## monolayer arsenene on Cd(0001)
ML-r²SCAN+rVV10 results
unrelaxed work of separation: 0.44 J/m²

## FrK3RbF5 [Pm]
ML-r2SCAN meta-GGA results
mean electron mass: 0.50 m_e

## hexagonal Al$_{3}$Er$_{2}$Os [P6$_{3}$/mmc], (0001) surface
ML-RPBE results
adsorption energy of C by RPBE: 1.77 eV

## monoclinic S$_{4}$Sn$_{3}$Sr [Pm]
ML-HSE06 hybrid DFT results
estimated band gap: 1.05 eV

## triclinic BaCrF$_{8}$In$_{2}$ [P-1]
ML-r²SCAN+U+rVV10 results
energy of formation: -2.99 eV/atom

## rhombohedral Ba$_{2}$PtZn [R3m]
ML-r²SCAN+rVV10 results
estimated band gap: 0.00 eV

## amorphous Te31Mg28Y23Ti18 oxide
ML-r2SCAN meta-GGA results
remark: a learned potential made the glass
formation energy: -2.63 eV/atom

## tetragonal Cl$_{3}$FrTl$_{2}$ [I4/mmm]
ML-r²SCAN+rVV10 results
mean electron mass: 0.53 m_e

## β-Al$_{x}$In$_{1-x}$GaO$_{3}$ (x = 0.75)/β-(Al$_{x}$Ga$_{1-x}$)$_{2}$O$_{3}$ (x = 0.25) grown on β-Ga$_{2}$O$_{3}$(010)
an ML model of a dielectric-dependent hybrid+SOC results
remark: this method failed a lab check
hole barrier from the first layer into the second: -0.06 eV

## a-As$_{13}$Sb$_{14}$Te$_{10}$Se$_{63}$
ML-r²SCAN+D3 results
remark: a learned potential made the glass
estimated gap without tail states: 1.24 eV

## SrCO$_{3}$ (101) [Pnma] with a Ta$_{2}$GaC (0001) [P6$_{3}$/mmc] overlayer
ML-r²SCAN+rVV10 results
remark: this method failed a lab check
work of separation: 0.86 J/m²

## cubic PtScYZn [F-43m], neutral vacant Zn site, under zinc-rich conditions
ML-r2SCAN meta-GGA results
defect formation energy: 0.81 eV

## I4/mmm SnF4(001) on 4H SiC(11-20)
ML-r²SCAN+rVV10 with HSE06 band edges results
valence offset (film less substrate): -4.19 eV

## a-(WO$_{3}$)$_{0.795}$(B$_{2}$O$_{3}$)$_{0.145}$(La$_{2}$O$_{3}$)$_{0.06}$
ML-r²SCAN with HSE06's shift results
remark: a learned potential made the glass; this method failed a lab check
estimated Tauc gap: 4.22 eV

## amorphous Hf59Zr36Mg5 oxynitride with 14% N
ML-r²SCAN with HSE06's shift results
remark: a learned potential made the glass; this method failed a lab check
estimated Tauc gap: 3.99 eV

## YScO$_{3}$ (001) [Pnma] with a ZnSb (100) [Pbca] overlayer
ML-r²SCAN+rVV10 results
remark: this method failed a lab check
work of separation: 0.91 J/m²

## orthorhombic O$_{3}$ScY [Ibca], vanadium on the Y site
ML-DD-RSH-CAM results
remark: further charges may be stable
transition level above valence band (+1/0): 3.16 eV

## trigonal Ga$_{6}$Li$_{8}$Pd$_{3}$Sc$_{3}$ [P3m1]
ML-r2SCAN meta-GGA results
energy of formation: -0.53 eV/atom

## VSi2 on diamond(111)
ML-r2SCAN meta-GGA results
interface energy: 3.56 J/m²

## rhombohedral BaLi$_{2}$Sn$_{2}$Te$_{4}$ [R-3m], Ba on the Te site, in the growth limit that most favours this defect
ML-r²SCAN+rVV10 with HSE06 band edges results
remark: further charges may be stable
formation energy with Fermi level in mid gap: 3.33 eV

## orthorhombic B$_{4}$Ta$_{3}$Zr [Pmm2]
ML-r2SCAN meta-GGA results
estimated band gap: 0.00 eV

## BaF2 [Fm-3m]
ML-r2SCAN meta-GGA results
mean linear thermal expansion at 300 K: 17.9 ppm/K

## monoclinic Rb$_{2}$SnTe$_{4}$ [P2$_{1}$/c], for T = 300 K
ML-r²SCAN+rVV10 results
isotopically pure lattice thermal conductivity: 0.278 W/(m K)

## hexagonal S$_{2}$ScTl [P6$_{3}$/mmc]
ML-r2SCAN meta-GGA results
static permittivity: 29.4